Surrogate-model predictions

With estimated HSE06 hybrid DFT, we obtain for the Cl-H pair (Cl_Si–H_i) in 4H-silicon carbide a binding energy (positive if they attract) (Cl_Si(+1) + H_i(-1) → Cl_Si–H_i(0)) of 1.84 eV.
Calculations on the La-N pair (La_Hf–N_i) in monoclinic hafnium oxide with estimated HSE06 hybrid DFT yield a binding energy (positive if they attract) (La_Hf(-1) + N_i(+1) → La_Hf–N_i(0)) of 0.78 eV.
Calculations on Y on Al's site next to interstitial Ni in α-Al2O3 (R-3c) with ML-predicted HSE06 hybrid DFT yield a binding energy (positive if they attract) (Y_Al(0) + Ni_i(-1) → Y_Al–Ni_i(-1)) of 0.61 eV.
With estimated HSE06 hybrid DFT, we obtain for Lu on Ga's site next to Sn on In's site in InGaZnO4 (P2/m) (an ordered alloy) a binding energy (positive if they attract) (Fermi level at the valence band's top) of -0.06 eV.